Estimated by a model fitted to DFT

With ML-predicted r2SCAN+rVV10, we obtain for the tetragonal barium titanate (110)/orthorhombic antimony trisulfide (100) interface a work of separation per unit area of 0.56 J/m2.
With ML-predicted r2SCAN+rVV10, we obtain for Pm-3n V3Si(100) on F-43m BAs(100) (remark: this method failed a lab check: work of separation) a work of separation per unit area of 3.13 J/m2.
With ML-predicted r2SCAN+rVV10, we obtain for the hexagonal Pm(0001)/cubic trivanadium silicide (100) interface a work of separation per unit area of 3.13 J/m2.
With ML-predicted r2SCAN+rVV10, we obtain for Pnnm Pd2B(101) on Pnma K2SO4(100) (remark: this method failed a lab check: work of separation) a work of separation per unit area of 0.44 J/m2.
With ML-predicted r2SCAN+rVV10, we obtain for the tetragonal trinickel phosphide (100)/cubic Ni3Ge(111) interface a work of separation per unit area of 3.47 J/m2.
With ML-predicted r2SCAN+rVV10, we obtain for P63/mmc Os(10-10) on Pnma ThSe2(001) (remark: this method failed a lab check: work of separation) a work of separation per unit area of 2.4 J/m2.
With ML-predicted r2SCAN+rVV10, we obtain for the fcc aluminum(110)/hexagonal cobalt(10-10) interface a work of separation per unit area of 4.18 J/m2.
With ML-predicted r2SCAN+rVV10, we obtain for F-43m SiGe(110) on R-3 ZnPtF6(01-12) a work of separation per unit area of 1.57 J/m2.
With ML-predicted r2SCAN+rVV10, we obtain for the hexagonal Ta2AlC(0001)/cubic cesium hexafluorogermanate (111) interface (remark: this method failed a lab check: work of separation) a work of separation per unit area of 0.46 J/m2.
Calculations on the L21 Co2FeAl(110)/C15 YPt2(110) interface with ML-predicted r2SCAN+rVV10 yield a work of separation per unit area of 3.39 J/m2.
With ML-predicted r2SCAN+rVV10, we obtain for CuPd(110) in contact with Pt-terminated delafossite-type PtCoO2(0001) (remark: this method has passed no lab check, and failed one on pairs that react) an interface separation energy of 4.88 J/m2.
Calculations on the tetragonal diiron boride (101)/tetragonal germanium dioxide (110) interface with ML-predicted r2SCAN+rVV10 (remark: this method failed a lab check: work of separation) yield a work of separation per unit area of 1.28 J/m2.
Calculations on the hexagonal aluminum diboride (10-11)/CsCl-type SmRh(111) interface with ML-predicted r2SCAN+rVV10 yield a work of separation per unit area of 3.36 J/m2.
With ML-predicted r2SCAN+rVV10, we obtain for the monoclinic magnesium tungstate (010)/hexagonal aluminum nitride (10-10) interface a work of separation per unit area of 2.03 J/m2.
With ML-predicted r2SCAN+rVV10, we obtain for P4/mbm Nb3Si2(100) on P42/nmc Nb4O5(100) a work of separation per unit area of 3.66 J/m2.
With ML-predicted r2SCAN+rVV10, we obtain for the tetragonal pentamolybdenum trisilicide (101)/orthorhombic thallium fluoride (100) interface (remark: this method failed a lab check: work of separation) a work of separation per unit area of 0.94 J/m2.
Calculations on the B2 YAg(100)/orthorhombic K2PtS2(001) interface with ML-predicted r2SCAN+rVV10 (remark: this method failed a lab check: work of separation) yield a work of separation per unit area of 0.78 J/m2.
With ML-predicted r2SCAN+rVV10, we obtain for the tetragonal manganese aluminum (001)/hcp osmium(0001) interface a work of separation per unit area of 5.02 J/m2.
With ML-predicted r2SCAN+rVV10, we obtain for calcium(111) in contact with anti-CdI2-type diniobium carbide (01−11) (remark: this method has passed no lab check, and failed one on pairs that react) an interface separation energy of 2.07 J/m2.
Calculations on the monoclinic tantalum diantimonide (001)/C15 YNi2(100) interface with ML-predicted r2SCAN+rVV10 yield a work of separation per unit area of 2.98 J/m2.
Calculations on P21212 Pd7Se4(010) on P4/nmm BaHCl(101) with ML-predicted r2SCAN+rVV10 (remark: this method failed a lab check: work of separation) yield a work of separation per unit area of 0.88 J/m2.
Calculations on the hexagonal vanadium aluminum carbide (0001)/cubic BaMoO3(110) interface with ML-predicted r2SCAN+rVV10 yield a work of separation per unit area of 2.91 J/m2.
Calculations on Ce(111) on YVO4(110) (zircon structure) with ML-predicted r2SCAN+rVV10 (remark: this method failed a lab check: a work of adhesion's change between two substrates) yield an interface separation energy of 1.92 J/m2.
Calculations on the cubic ceria(110)/orthorhombic neodymium gallate (001) interface with ML-predicted r2SCAN+rVV10 yield a work of separation per unit area of 1.84 J/m2.